Estimated by a model fitted to DFT

Within surrogate r2SCAN+rVV10, tetragonal dizirconium silicide (101)/α-Pt₂Si(112) is found to have an ideal work of separation of 3.75 J/m2. Within surrogate r2SCAN+rVV10, D03 triiron silicide (111)/cubic germanium telluride (110) (remark: this method failed a lab check: work of separation) is found to have an ideal work of separation of 1.93 J/m2.